Learned estimates of DFT results for known or invented materials (not first-principles results):

Calculations on LiNi2H3P4O14 in Cc (at 300 K) with ML-r2SCAN+U yield a kL (no isotope scattering) of 2.7 W/(m·K). Calculations on hexagonal KLaF4 in P-6 (temperature: 300) with ML-r2SCAN meta-GGA yield a direction-averaged phonon thermal conductivity of the isotopically pure crystal at 300 K from the Boltzmann transport equation with r2SCAN of 2.4 W/(m·K). With ML-r2SCAN+rVV10, we obtain for BaCd2Se2S in Cmc21 (evaluated at temperature T = 300 K) a kL (no isotope scattering) of 1.1 W/(m·K). Calculations on CH6N2OS in C2/c (evaluated at temperature T = 300 K) with ML-r2SCAN meta-GGA yield a kL (no isotope scattering) of 2.0 W/(m·K). With ML-r2SCAN+U, we obtain for MnIn2O4 in Fd-3m (evaluated at temperature T = 300 K) a kL (no isotope scattering) of 20 W/(m·K). Calculations on TlInTe2 in P63/mmc with ML-r2SCAN+rVV10 yield a direction-averaged phonon thermal conductivity of the isotopically pure crystal at 300 K from the Boltzmann transport equation with r2SCAN of 0.7 W/(m·K). With ML-r2SCAN+rVV10, we obtain for Na5La2SiTe7 in R3c (evaluated at temperature T = 300 K) a kL (no isotope scattering) of 0.5 W/(m·K). With ML-r2SCAN meta-GGA, we obtain for Ba4AcAsS4 in I4/m (at 300 K) a kL (no isotope scattering) of 3.1 W/(m·K).